I4/mmm NbGa3(112) on P21 HfZrO4(001) [ferroelectric hafnia (100)]; ML-r²SCAN+rVV10 with HSE06 band edges (remark: this method failed a lab check); E_c − E_F at the interface 1.66 eV
Pmn21 Cu2CdGeS4(110) on Pm-3m SrTiO3(110); ML-r²SCAN+rVV10 (remark: this method failed a lab check); work of separation 0.60 J m-2
junction between Si0.15625Ge0.84375 and Si0.78125Ge0.21875 (substrate: Si(110)); ML-HSE06 + SOC (remark: this method failed a lab check); conduction band offset (Si0.78125Ge0.21875 relative to Si0.15625Ge0.84375) -0.08 eV
Zr7Ni8Sn4Se4 (zirconium nickel tin selenide) (I-4m2, tetragonal); ML-r²SCAN+rVV10; estimated band gap 0.12 eV